* Ca2Au2Sn3 (space group P4/mmm, tetragonal): ML-DFT-r2SCAN Debye temperature (ΘD) 191 K
* Eu2SnS4 (space group P2_1/m, monoclinic): ML-DFT-r2SCAN Debye temperature (ΘD) 215 K
* Sr4PdAu2 (space group Cm): ML-DFT-r2SCAN Debye temperature (ΘD) 152 K
* Ni5Zn (space group P-62m): ML-DFT-r2SCAN Debye temperature (ΘD) 447 K